Predictions of a model fitted to DFT for known or invented materials (not first-principles results).

formula, space group, system, functional, remark, transition level below conduction band (0/-1) [eV]
BN, F-43m, N on B's site, ML-HSE06, further charges may be stable, 1.06